ML-r2SCAN+U gives the Ti₂TeO₆(100) surface [P4₂/mnm, No. 136] (from the bulk band edges) an ionization potential of 6.66 eV. ML-DFT-HSE06 predicts that the (11-3) surface of NiNb2O6 [P21/c] (from the bulk band edges) has an ionization potential of 8.44 eV. ML-DFT-r2SCAN gives the Zn₃P₂(001) surface [P4₂/nmc, No. 137] (from the bulk band edges) an ionization potential of 4.24 eV. ML-DFT-r2SCAN gives the MgSi(VO₄)₂(100) surface [C2/m, No. 12] (from the bulk band edges) an ionization potential of 9.45 eV. ML-r2SCAN+rVV10 predicts that the Th₂CdZnAs₂N₂(101̄4) surface [R3̄m, No. 166] (from the bulk band edges) has an ionization potential of 4.03 eV. ML-DFT-HSE06 gives the (10-11) surface of GaHfSe3 [R-3] (from the bulk band edges) an ionization potential of 5.65 eV. ML-r2SCAN+U predicts that the Co(SeO₃)F(001) surface [P2₁/c, No. 14] (from the bulk band edges) has an ionization potential of 7.11 eV. ML-DFT-HSE06 predicts that the C₃AsN₃F₈(001) surface [C2/c, No. 15] (from the bulk band edges) has an ionization potential of 9.63 eV. ML-DFT-HSE06 predicts that the La₃ScAl₂O₉(0001) surface [P3̄c1, No. 165] (from the bulk band edges) has an ionization potential of 6.06 eV. ML-DFT-r2SCAN predicts that the (110) surface of BaBiO2Br [Cmcm] (from the bulk band edges) has an ionization potential of 5.02 eV. ML-DFT-r2SCAN gives the SrGeTeO₆(101̄0) surface [P312, No. 149] (from the bulk band edges) an ionization potential of 7.83 eV. ML-DFT-r2SCAN predicts that the LiMgAuAl₂O₅(301̄) surface [P2₁/m, No. 11] (from the bulk band edges) has an ionization potential of 4.75 eV. ML-DFT-r2SCAN predicts that the SrCrO₄(210) surface [Pnma, No. 62] (from the bulk band edges) has an ionization potential of 8.00 eV. ML-DFT-HSE06 predicts that the BaSrYTaO₆(110) surface [P2₁, No. 4] (from the bulk band edges) has an ionization potential of 5.72 eV. ML-DFT-r2SCAN predicts that the (10-2) surface of Sr8AlV2InO16 [P21/c] (from the bulk band edges) has an ionization potential of 4.78 eV. ML-DFT-r2SCAN gives the Mg₂HfO₄(100) surface [C2/m, No. 12] (from the bulk band edges) an ionization potential of 6.44 eV.